Learned estimates of DFT results for materials that may not exist (not first-principles results)

compound  symmetry  theory  hole effective mass m_h* [mₑ]
CrVO2ClF  I4/m  ML-r2SCAN+U  8
K3ErV2O8  P-3m1  ML-r²SCAN  4
KSbOSe  P4/nmm  ML-r²SCAN  0.4
C6H10IrO5P  P21/c  ML-r2SCAN+rVV10  7